compound	method	remark	unrelaxed Wad [J m-2]
Sr3Ir on amorphous HfO2	ML-DFT-r2SCAN	a learned potential made the glass	2.4
Mg3Al on amorphous ZrO2	ML-DFT-r2SCAN	a learned potential made the glass	2.0
crystalline PtW on amorphous Al2O3	ML-DFT-r2SCAN	a learned potential made the glass	2.4
crystalline Ir3Hf on amorphous HfO2 with 4.5 O/nm² between them	ML-DFT-r2SCAN	a learned potential made the glass	3.8